Formula & Theory & Remark & Energy of formation per atom [eV atom⁻¹] \\
\hline
amorphous Al47Si27La26 oxide & ML-r2SCAN & a learned potential made the glass & -3.26 \\
amorphous Si48Sr46V6 oxynitride with 30% N & ML-r2SCAN & a learned potential made the glass & -2.55 \\
amorphous S23Se77 & ML-r²SCAN+D3 & a learned potential made the glass & 0.08 \\
amorphous SiTaMgOxNy (Si:Ta:Mg = 95:3:2, O:N = 61:39) & ML-r2SCAN & a learned potential made the glass & -2.07 \\
amorphous Ga0.16As0.14Se0.11S0.59 & ML-r²SCAN+D3 & a learned potential made the glass & -0.23 \\
amorphous As24Si10Ge7Se59 & ML-r²SCAN+D3 & a learned potential made the glass & -0.16 \\
amorphous Ge0.23Sb0.22S0.55 & ML-r²SCAN+D3 & a learned potential made the glass & -0.19 \\
amorphous S54Al46 oxynitride with 37% N & ML-r2SCAN & a learned potential made the glass & -1.94 \\
amorphous Ge21Se59Te20 & ML-r²SCAN+D3 & a learned potential made the glass & -0.08 \\
amorphous La0.66Al0.34O1.5 & ML-r2SCAN & a learned potential made the glass & -3.42 \\
amorphous Sc0.48Al0.24Si0.22La0.06O1.61 & ML-r2SCAN & a learned potential made the glass & -3.38 \\
amorphous Te0.5Sr0.35Ti0.15O1.65 & ML-r2SCAN & a learned potential made the glass & -2.22 \\
amorphous Si48Mg31Al21 oxide & ML-r2SCAN & a learned potential made the glass & -2.97 \\
amorphous Si0.58Ga0.42O1.79 & ML-r2SCAN & a learned potential made the glass & -2.66 \\
amorphous Si–Ta–Sr–O (25.45 at.% Si, 6.2 at.% Ta, 0.98 at.% Sr and 67.37 at.% O) & ML-r2SCAN & a learned potential made the glass & -2.94 \\
amorphous Si0.47La0.32Sr0.21O1.63 & ML-r2SCAN & a learned potential made the glass & -3.32 \\
amorphous SiScOxNy (Si:Sc = 71:29, O:N = 67:33) & ML-r2SCAN & a learned potential made the glass & -2.44 \\
amorphous Sn0.19As0.35Te0.14Se0.32 & ML-r²SCAN+D3 & a learned potential made the glass & -0.06 \\
amorphous Si92Mg8 oxynitride with 7% N & ML-r2SCAN & a learned potential made the glass & -2.75 \\
amorphous Ge0.19As0.07Se0.74 & ML-r²SCAN+D3 & a learned potential made the glass & -0.10 \\
amorphous Ge0.56Si0.14Te0.14Se0.16 & ML-r²SCAN+D3 & a learned potential made the glass & -0.01 \\
amorphous Mg0.68Al0.25Ta0.07O1.23 & ML-r2SCAN & a learned potential made the glass & -2.90 \\
amorphous Al56Mg29Si15 oxide & ML-r2SCAN & a learned potential made the glass & -3.03 \\
amorphous Si64Ta36 oxide & ML-r2SCAN & a learned potential made the glass & -2.93 \\
amorphous Ga–S (20 at.% Ga and 80 at.% S) & ML-r²SCAN+D3 & a learned potential made the glass & -0.22 \\
amorphous Si0.06Te0.46S0.48 & ML-r²SCAN+D3 & a learned potential made the glass & -0.06 \\
amorphous Ta46Si36Y18 oxynitride with 40% N & ML-r2SCAN & a learned potential made the glass & -2.26 \\
amorphous Sc0.22As0.28S0.5 & ML-r²SCAN+D3 & a learned potential made the glass & -0.79 \\
amorphous SiLaMgOxNy (Si:La:Mg = 82:10:8, O:N = 91:9) & ML-r2SCAN & a learned potential made the glass & -2.80 \\
amorphous Si70Mg30 oxide & ML-r2SCAN & a learned potential made the glass & -2.91 \\
amorphous Zn0.18Si0.07As0.36S0.39 & ML-r²SCAN+D3 & a learned potential made the glass & -0.34 \\
amorphous As31Ge23Te42Se4 & ML-r²SCAN+D3 & a learned potential made the glass & 0.08 \\